# Neural-network predictions for possibly hypothetical materials

GaCu3 (space group Fm-3m), (100) surface plane by ML-DFT (r2SCAN) -> E_vac − EF 4.45 eV
Co17Ge10B6 (space group R3m), (0001) surface plane by ML-DFT (r2SCAN) -> E_vac − EF 4.91 eV
Ru5Rh (space group P-3m1), (10-14) surface by ML-DFT (r2SCAN) -> E_vac − EF 4.92 eV
Pt5Co2Fe (space group Pbam), (201) surface plane by ML-DFT (r2SCAN) -> E_vac − EF 5.17 eV
CaLa2Au3 (space group P4/mmm), (101) surface by ML-DFT (r2SCAN) -> E_vac − EF 2.88 eV
Au3Ru7Y6O19 (space group P-1), (001) surface plane by ML-DFT (r2SCAN) -> E_vac − EF 5.03 eV
Al2Zr6Sb3O8 (space group C2/m), (001) surface plane by ML-DFT (r2SCAN) -> E_vac − EF 4.27 eV
Fe4Nb4La3O22 (space group P42/mnm), (001) surface plane by ML-DFT (r2SCAN) -> E_vac − EF 6.03 eV
GaNi6As (space group Fm-3m), (110) surface plane by ML-DFT (r2SCAN) -> E_vac − EF 4.42 eV
PdZn2Sm (space group Cmcm), (010) surface plane by ML-DFT (r2SCAN) -> E_vac − EF 2.93 eV
Sn3Hf5O (space group P63/mcm), (11-22) surface plane by ML-DFT (r2SCAN) -> E_vac − EF 3.95 eV
V3ON (space group R-3), (01-12) surface plane by ML-DFT (r2SCAN) -> E_vac − EF 3.39 eV
Pd13Si2 (space group P-1), (001) surface plane by ML-DFT (r2SCAN) -> E_vac − EF 4.88 eV
MgTe3 (space group Im-3m), (110) surface plane by ML-r²SCAN+rVV10 -> E_vac − EF 4.80 eV
Si2PoS2 (space group R-3m), (01-12) surface plane by ML-r²SCAN+D4 -> E_vac − EF 4.76 eV
Cs2LaUS4 (space group P2/m), (22-1) surface by ML-r²SCAN+rVV10 -> E_vac − EF 2.04 eV
AuNb (space group I41/amd), (110) surface plane by ML-DFT (r2SCAN) -> E_vac − EF 4.64 eV
MoTe (space group Pnma), (101) surface by ML-DFT (r2SCAN) -> E_vac − EF 4.53 eV
ULaN2 (space group R-3m), (0001) surface plane by ML-DFT (r2SCAN) -> E_vac − EF 2.86 eV
Pd6ScAs (space group P4/mmm), (210) surface plane by ML-DFT (r2SCAN) -> E_vac − EF 4.50 eV
IrNi2Ge (space group P4/mmm), (103) surface plane by ML-DFT (r2SCAN) -> E_vac − EF 4.76 eV
Mo3N (space group Pnma), (031) surface plane by ML-DFT (r2SCAN) -> E_vac − EF 4.26 eV
SiSn4PAu2 (space group P21), (001) surface plane by ML-r²SCAN+rVV10 -> E_vac − EF 4.49 eV
Nb6BiSb (space group Fmmm), (210) surface by ML-DFT (r2SCAN) -> E_vac − EF 3.95 eV